Machine-learning estimates, not calculations

{"formula": "ferroelectric orthorhombic hafnium oxide", "case": "(Liᵢ–La_Hf) defect complex", "xc": "ML-predicted HSE06", "binding energy Eb (neutral pair from neutral constituents, > 0 is attractive) [eV]": 5.15}
{"formula": "gallium arsenide (GaAs)", "case": "(Be_Ga–As_Ga) defect complex", "xc": "surrogate HSE06", "remark": "shallow levels aren't counted", "(0/−1) level relative to the valence band maximum [eV]": 1.09}
{"formula": "corundum (alumina)", "case": "(Hᵢ–Ag_Al) defect complex", "xc": "estimated HSE06", "binding energy Eb ((Ag_Al–Hᵢ)⁺² formed from Ag_Al⁺¹ + Hᵢ⁺¹, > 0 is attractive) [eV]": 0.26}
{"formula": "gallium nitride (GaN)", "case": "(Zn_Ga–Na_Ga) defect complex", "xc": "ML-estimated HSE06", "remark": "shallow levels aren't counted", "(−1/−2) level relative to the valence band maximum [eV]": 1.04}
{"formula": "silicon (Si)", "case": "Cr diffusing interstitially, charge state -1", "xc": "surrogate HSE06", "migration barrier [eV]": 0.73}
{"formula": "carbon (C)", "sg": "#227", "case": "(Niᵢ–Ru_C) defect complex", "xc": "surrogate HSE06", "binding energy Eb ((Ru_C–Niᵢ)⁻¹ formed from Ru_C⁻¹ + Niᵢ⁰, > 0 is attractive) [eV]": 2.68}
{"formula": "HZO (HfZrO₄)", "sg": "#7", "case": "(K_Hf–As_Zr) defect complex, ordered mixed crystal", "xc": "ML-HSE06", "remark": "shallow levels aren't counted", "(−4/−6) level relative to the valence band maximum [eV]": 5.2}
{"formula": "bixbyite indium oxide", "sg": "#206", "case": "(V_In–Sc_In) defect complex", "xc": "ML-estimated HSE06", "binding energy Eb (EF at midgap, > 0 is attractive) [eV]": 0.28}
{"formula": "hexagonal boron nitride", "case": "(Cᵢ–Ga_B) defect complex", "xc": "estimated HSE06", "binding energy Eb (neutral pair from neutral constituents, > 0 is attractive) [eV]": 0.78}
{"formula": "InGaZnO4", "sg": "P2/m", "case": "B on Ga's site next to interstitial Cr, an ordered alloy", "xc": "ML-predicted HSE06", "binding energy Eb ((B_Ga–Crᵢ)⁺⁴ formed from B_Ga⁺¹ + Crᵢ⁺³, > 0 is attractive) [eV]": 0.9}
{"formula": "3C-silicon carbide", "case": "Ti diffusing interstitially, charge state 0", "xc": "estimated r2SCAN", "migration barrier [eV]": 2.24}
{"formula": "beta-gallium oxide", "case": "(Cuᵢ–Ti_Ga) defect complex", "xc": "ML-estimated HSE06", "binding energy Eb ((Ti_Ga–Cuᵢ)⁺¹ formed from Ti_Ga⁰ + Cuᵢ⁺¹, > 0 is attractive) [eV]": 0.16}